Neural-network predictions for real and hypothetical materials.

ML-r2SCAN meta-GGA predicts that the (102) surface of BeGeGa2N4 in I-42m has an ionization potential of 5.66 eV.
ML-r2SCAN meta-GGA predicts that monoclinic Ru4NiPd5 in C2/m, No. 12 has a plasma frequency of 4.28 eV.
ML-PBEsol with spin–orbit coupling predicts that tetragonal In4As3Se in I-42m, No. 121 has a resistivity at 300 K of 44.3 μΩ cm.
ML-HSE06 hybrid DFT predicts that tetragonal lanthanum chromate(V) (LaCrO4) in I4_1/amd, No. 141 has an electronic permittivity of 3.84.
an ML model of the study of adsorption in HSE06 (starting from r²SCAN's structures) gives the (130) facet of orthorhombic ScCu13Sn3Ge4 in Cmcm, No. 63 an adsorption energy of CO by HSE06 of -1.02 eV.
ML-r²SCAN and r²SCAN+rVV10 gives Sr2Ca2InBi2As in Cm an electronic permittivity of 12.1.
ML-r2SCAN meta-GGA gives amorphous ZrO2 with a largely disordered Sr3Ir metal gate, with 2 O/nm² at the interface (remark: a learned potential made the glass) a unrelaxed work of separation of 3.37 J/m².
an ML model of a learned potential gives a-Ge21.3Ta13.6O42.3N22.8 a density of 5.49 g/cm³.
an ML model of the study of a defect (r²SCAN, against HSE06's band edges, with one trapped carrier's self-interaction removed) predicts that a Nb-for-As substitution (Nb_As) in monoclinic CsSrAsO3 in P2_1/c, No. 14 (remark: further charges may be stable) has a defect's formation energy in mid-gap, under the growth that favours it of 2.72 eV.
ML-r2SCAN meta-GGA gives the (201) facet of tetragonal manganous sulfide (MnS) in P4_2/mmc, No. 131 a surface energy of 0.54 J/m².
ML-r2SCAN meta-GGA predicts that Li on ZnO(0001) has an interface energy of -6.66 J/m².
an ML model of a learned potential predicts that a-Si16.3Ta13.5Y1.6O68.7 has a density of 4.41 g/cm³.
ML-r²SCAN+U gives a neutral S vacancy (V_S) in monoclinic MnH2SPO6 in C2/m, No. 12 (S-rich chemical potentials) a defect formation energy of 3.88 eV.
ML-r²SCAN+rVV10 with HSE06 band edges gives Fd-3m LaRh2(110) on Fm-3m LiCl(100) (remark: this method failed a lab check) an electron barrier of 3.21 eV.
ML-r2SCAN meta-GGA gives Ca3CrN4 in Pmn21 a mean electron mass of 3.2 electron masses.
ML-r²SCAN+rVV10 gives triclinic C5H7N3OW2 in P-1, No. 2 a mean electron mass of 4.1 electron masses.
ML-r²SCAN+rVV10 predicts that orthorhombic CdZn2Te3 in Imm2, No. 44 has a mean lattice thermal conductivity with one isotope of each element at 300 K by the Boltzmann equation in r2SCAN of 7.0 W/(m K).
ML-r²SCAN+rVV10 with HSE06 band edges predicts that a P vacancy (V_P) in triclinic Cd4Bi4SbP3Se4 in P1, No. 1 (at the allowed chemical potentials that minimize its formation energy) (remark: further charges may be stable) has a formation energy with Fermi level in mid gap of 1.20 eV.
ML-r²SCAN+rVV10 predicts that tetragonal Ca4MgZn2CdSe8 in I-42m, No. 121 has a mean lattice thermal conductivity with one isotope of each element at 300 K by the Boltzmann equation in r2SCAN of 1.96 W/(m K).
ML-r²SCAN+U+rVV10 predicts that In2GaFe3As2W2O14 in R3m has a bulk modulus of 95 GPa.
ML-r2SCAN meta-GGA gives triclinic BaCrMoTe4 in P1, No. 1 a mean electron mass of 1.71 electron masses.
ML-r2SCAN meta-GGA gives SiO2/HfO2 (amorphous, oxide dipole layer with Ca/Ra = 50/50) (remark: a learned potential made the glass; this method failed a lab check; the HfO2 is largely crystalline) a threshold shift of -1.051 V.
ML-r2SCAN meta-GGA gives the (102) facet of orthorhombic Mg2Cd3HgTe6 in Fmmm, No. 69 a surface energy of 0.25 J/m².
ML-HSE06 hybrid DFT gives monoclinic K7GaFe4Cl22 in C2/m, No. 12 an electronic permittivity of 2.90.
an ML model of a dielectric-dependent hybrid with spin–orbit coupling predicts that SrHf0.5Sn0.5O3/LaScO3 on KTaO3(001) (remark: this method failed a lab check) has a hole barrier from the first layer into the second of -0.75 eV.
ML-r²SCAN+rVV10 predicts that amorphous Ge63Nb37 oxide (remark: a learned potential made the glass) has a density of 3.82 g/cm³.
ML-r2SCAN meta-GGA predicts that the (110) surface of ZnGeP2 in I-42d has an ionization potential of 5.54 eV.
ML-r2SCAN meta-GGA gives trigonal Y6Al4Zn8Ni9Sn in P-3m1, No. 164 an energy of formation of -0.47 eV per atom.
ML-r²SCAN+rVV10 with HSE06 band edges predicts that Ni(001) on AlN(11−20) (wurtzite structure) has an electron barrier of 3.09 eV.
an ML model of a dielectric-dependent hybrid with spin–orbit coupling gives Ca0.5Pb0.5Zr0.75Sn0.25O3/KTaO3 on LaScO3(001) (remark: this method failed a lab check) an electron barrier from the first layer into the second of -1.68 eV.
ML-r²SCAN+rVV10 with HSE06 band edges predicts that a H interstitial (H_i) in rhombohedral KLaTe2 in R-3m, No. 166 (at the allowed chemical potentials that minimize its formation energy) (remark: further charges may be stable) has a formation energy with Fermi level in mid gap of 1.83 eV.
ML-r2SCAN meta-GGA predicts that GdSi/AlGaN2 (10-10) has an interface energy of 0.83 J/m².